Calculated results with some random noise added

With approximate HSE06, we obtain for a single Cd vacancy paired with As substituting for Te at nearest-neighbour distance in zinc-blende CdTe in F-43m (remark: As_Te–v_Cd(+2) can rearrange into a lower defect; As_Te–v_Cd can rearrange into a lower defect; the host may rearrange around As_Te(+1)) a pair binding energy (As_Te(+1) + v_Cd(0) + h⁺ → As_Te–v_Cd(+2)) of 1.82 eV.
Calculations on the C_O-Mg_Hf complex in baddeleyite-type HfO2 with approximate HSE06 yield a complex binding energy for total charge +1 of 2.32 eV.
With approximate HSE06, we obtain for Mg on the Si sublattice as a nearest neighbour of one C atom in place of a host Si atom in α-quartz SiO2 in P3221 (remark: C_Si–Mg_Si can rearrange into a lower defect; the host may rearrange around Mg_Si(0)) a pair binding energy at total charge 0 of 1.35 eV.
Calculations on nitrogen at a carbon site next to sulfur at a carbon site in 4H-SiC with approximate HSE06 yield a fixed-charge binding energy for N_C(+1) + S_C(0) → N_C–S_C(+1) of 0.29 eV.
Calculations on the C_N-Hf_Si pair in beta-Si3N4 in P63/m with approximate HSE06 yield a binding energy associated with C_N(0) + Hf_Si(0) → C_N–Hf_Si(0) of -0.54 eV.
With approximate HSE06, we obtain for substitutional Ga on the As sublattice paired with O on the As site in zinc-blende GaAs a fixed-charge binding energy for Ga_As(0) + O_As(+1) → Ga_As–O_As(+1) of 0.49 eV.
Calculations on the C_Ge-F_i pair in alpha-Ge with approximate HSE06 yield a binding energy for all-neutral constituents of 0.25 eV.
Calculations on the As_C substitutional defect directly beside the N_C substitutional defect in C in Fd-3m with approximate HSE06 yield a binding energy in the neutral charge state of 2.31 eV.
With approximate HSE06, we obtain for a Li_Ga substitution paired with Mg replacing a Ga atom in wurtzite GaN a reaction energy gain for Li_Ga(0) + Mg_Ga(-1) → Li_Ga–Mg_Ga(-1) of 0.21 eV.
With approximate HSE06, we obtain for the S_N substitutional defect immediately neighbouring the N monovacancy in wurtzite AlN a binding energy of the pair in charge state 0 of 0.95 eV.
Calculations on an extra, interstitial F atom beside Mg on the Zn site in crystalline InGaZnO4, with Ga and Zn ordered in rows with approximate HSE06 (remark: Mg_Zn–F_i can rearrange into a lower defect; F_i can rearrange into a lower defect) yield a binding energy (positive if they attract) (Mg_Zn(0) + F_i(-1) → Mg_Zn–F_i(-1)) of 0.1 eV.
With approximate HSE06, we obtain for one Be atom in place of a host B atom immediately neighbouring Be occupying one B site in cubic BN a binding energy for Be_B(-1) + Be_B(-1) + h⁺ → Be_B–Be_B(-1) of 0.5 eV.
Calculations on substitutional aluminum on the hafnium sublattice next to strontium in place of one hafnium atom in HfZrO4 in Pc (an ordered alloy) with approximate HSE06 yield a binding energy (Fermi level at mid-gap) of 0.02 eV.
With approximate HSE06, we obtain for the C_O-N_O complex in corundum (Al2O3) a binding energy when E_F lies at the conduction band's bottom of -0.05 eV.
With approximate HSE06, we obtain for the Ag_Si-H_i complex in c-Si a pair binding energy (Ag_Si(0) + H_i(+1) → Ag_Si–H_i(+1)) of 0.57 eV.
Calculations on a complex of a Fe atom occupying a Ga site and an extra, interstitial Li atom in β-Ga2O3 in C2/m with approximate HSE06 yield a complex binding energy, Fe_Ga(0) + Li_i(+1) → Fe_Ga–Li_i(+1) of 0.04 eV.
Calculations on one Ag atom in place of a host Zn atom in the first coordination shell of one Si atom in place of a host Zn atom in wurtzite ZnO with approximate HSE06 yield a binding energy of the complex formed via Ag_Zn(-1) + Si_Zn(+2) → Ag_Zn–Si_Zn(+1) of 1.07 eV.
Calculations on C on P's site next to a vacancy of In in zinc-blende InP in F-43m with approximate HSE06 (remark: C_P–v_In can rearrange into a lower defect; v_In can rearrange into a lower defect) yield an equilibrium binding energy at the conduction band's bottom of -0.87 eV.
Calculations on a complex of fluorine substituting for oxygen and a missing oxygen atom in rutile SnO2 with approximate HSE06 yield a binding energy for E_F pinned at the valence band's top of -0.31 eV.
Calculations on an extra, interstitial hydrogen atom beside a B_Be substitution in wurtzite BeO in P63mc with approximate HSE06 yield a binding energy of the +2 complex of -0.91 eV.
With approximate HSE06, we obtain for the Si_Sb-V_Ga pair in zinc-blende GaSb in F-43m (remark: Si_Sb–v_Ga can rearrange into a lower defect) a binding energy (positive if they attract) (Fermi level at the conduction band's bottom) of -1.07 eV.
Calculations on Ga on Si's site next to Ga on Si's site in zinc-blende SiGe (an ordered alloy) with approximate HSE06 yield a binding energy for Ga_Si(-1) + Ga_Si(-1) → Ga_Si–Ga_Si(-2) of -0.78 eV.
Calculations on N on the O sublattice as a nearest neighbour of the Li-on-Mg substitution in rock-salt MgO with approximate HSE06 yield a binding energy associated with Li_Mg(-1) + N_O(0) → Li_Mg–N_O(-1) of 0.7 eV.